{"formula": "ZrCo4Cu", "sg": "F-43m", "xc": "ML-r2SCAN meta-GGA", "shear modulus [GPa]": 48.3}